Surrogate-model predictions

## bixbyite In2O3 (Ia-3), lutetium incorporated on the indium sublattice adjacent to vanadium in an interstitial position
ML-estimated HSE results
remark: shallow levels aren't counted
(3+/2+) charge transition level above the VBM: 1.98 eV

## 4H-SiC (P63mc), Ba on Si's site next to Li on Si's site
ML-estimated HSE results
remark: shallow levels aren't counted
(0/-) charge transition level above the VBM: 0.98 eV

## hexagonal La2O3 (P-3m1), F on O's site next to P on O's site
estimated HSE results
remark: shallow levels aren't counted
(2+/0) charge transition level above the VBM: 2.57 eV

## m-HfO2, C_O-Mn_Hf complex
estimated HSE results
remark: shallow levels aren't counted
(5+/4+) charge transition level above the VBM: 1.84 eV

## beta-Si3N4 (P63/m), Sr on Si's site next to interstitial H
surrogate HSE results
remark: shallow levels aren't counted
(-/3-) charge transition level above the VBM: 4.94 eV

## zincblende GaAs, Ti_Ga-Fe_i complex
surrogate HSE results
remark: shallow levels aren't counted
(2+/+) charge transition level above the VBM: 0.12 eV

## monoclinic InGaZnO4 (P2/m), Mg_In-Re_Ga complex, atomically ordered alloy
ML-predicted HSE results
remark: shallow levels aren't counted
(+/0) charge transition level above the VBM: 2.57 eV

## wurtzite GaN (P63mc), interstitial N next to interstitial O
surrogate HSE results
remark: shallow levels aren't counted
(-/2-) charge transition level above the VBM: 3.18 eV

## α-Al2O3 (R-3c), P_Al-Sn_Al complex
ML-HSE results
remark: shallow levels aren't counted
(-/3-) charge transition level above the VBM: 6.33 eV

## α-quartz SiO2 (P3221), Li on Si's site next to interstitial H
surrogate HSE results
remark: shallow levels aren't counted
(+/0) charge transition level above the VBM: 1.25 eV

## monoclinic ordered Hf0.5Zr0.5O2 (Pc), B_Zr-Mn_i complex, atomically ordered alloy
estimated HSE results
remark: shallow levels aren't counted
(-/2-) charge transition level above the VBM: 4.66 eV

## h-BN (P63/mmc), interstitial Cl next to interstitial F
ML-estimated HSE results
remark: shallow levels aren't counted
(2+/+) charge transition level above the VBM: 0.05 eV